Surrogate-model predictions

crystal, symmetry, case, method, result
Si2N2O, Cmc21, "Nb migration by the interstitial mechanism, orthorhombic, charge +3", surrogate r2SCAN, rate-limiting migration barrier 1.13 eV
LaAlO3, R-3c, "migration of interstitial gold, rhombohedral, charge -1", estimated r2SCAN, migration barrier 1.13 eV
Al2O3, R-3c, "Nb migration by the interstitial mechanism, corundum, charge +1", surrogate r2SCAN, migration barrier 2.9 eV
ZnTe, -, "interstitially diffusing Co in charge state -1, zinc-blende", ML-predicted r2SCAN, hopping barrier for long-range diffusion 0.52 eV
litharge-type SnO, -, Cr(i)^+2, ML-predicted HSE06, migration barrier 0.72 eV
HfO2, Pca21, "interstitial S diffusion, polar orthorhombic, charge 0", ML-HSE06, rate-limiting migration barrier 0.99 eV
ZnO, -, "H(i)(-1), wurtzite", ML-r2SCAN, energy barrier for diffusion (excluding formation) 1.17 eV
SiC, P63mc, "+3 state of the Sc_Si-V_Si pair, 4H", estimated HSE06, kinetic barrier to long-range diffusion 4.85 eV
C, -, "-2 state of Sr_C bound to a nearest-neighbour C vacancy, diamond-cubic", estimated HSE06, migration energy 8.76 eV
Mo, Im-3m, "Be_Mo with a neighbouring V_Mo, bcc", ML-r2SCAN, diffusion barrier 1.31 eV
α-quartz germanium oxide, -, "migration of the vanadium interstitial, q=+1", ML-predicted HSE06, migration barrier 1.1 eV
Sc2O3, Ia-3, "S substituting O and migrating via a O vacancy carrying total charge 0, bixbyite", ML-estimated r2SCAN, diffusion barrier 3.05 eV
MoS2, -, "interstitial Si atom carrying total charge +4, bulk 2H", surrogate r2SCAN, hopping barrier for long-range diffusion 1.61 eV
BAs, F-43m, "Hf migration by the vacancy mechanism, zinc-blende, on B's site, paired with a vacancy of B, charge -2", ML-estimated r2SCAN, hopping barrier for long-range diffusion 3.76 eV
LiTaO3, R3c, "vanadium migration by the interstitial mechanism, rhombohedral, charge +2", ML-predicted HSE06, migration barrier 2.11 eV
wurtzite AlN, -, Br atom at an interstitial site in charge state +3, ML-r2SCAN, activation energy for migration 1.98 eV